Estimates for ideal, clean interfaces

LaSn3(110)/TaSi2(10-10) stack by ML-r²SCAN+rVV10 => work of separation 2.45 J/m²
P-62m TaN(10-11) on Fd-3m MgSc2S4(100) by ML-r²SCAN+rVV10 (remark: this method failed a lab check: work of separation) => work of separation 1.69 J/m²
Ni2In3(01-11)/LaAsTe(101) stack by ML-r²SCAN+rVV10 (remark: this method failed a lab check: work of separation) => work of separation 1.01 J/m²
Mo3Si(100)/InSe(0001) [P6_3/mmc] stack by ML-r²SCAN+rVV10 (remark: this method failed a lab check: work of separation) => work of separation 1.81 J/m²
Ca(100)/ScPt3(100) stack by ML-r²SCAN+rVV10 => work of separation 3.42 J/m²
AgGaTe2(110)/FeF2(101) stack by ML-r²SCAN+rVV10 => work of separation 0.43 J/m²
Fd-3m ZrW2(100) on I4/mmm BaO2(001) by ML-r²SCAN+rVV10 (remark: this method failed a lab check: work of separation) => work of separation 5.24 J/m²
HfMo2(100)/Ag2ZnSnS4(001) stack by ML-r²SCAN+rVV10 (remark: this method failed a lab check: work of separation) => work of separation 3.53 J/m²
Pm-3n Nb3Pt(100) on Pm-3n Nb3Sn(110) by ML-r²SCAN+rVV10 => work of separation 4.7 J/m²
Ti2GaC(0001)/BaAg2(011) stack by ML-r²SCAN+rVV10 => work of separation 2.13 J/m²
Pd(111)/Nb2B3(010) stack by ML-r²SCAN+rVV10 => work of separation 4.92 J/m²
In(110)/KPrO2(10-14) stack by ML-r²SCAN+rVV10 (remark: this method failed a lab check: work of separation) => work of separation 0.55 J/m²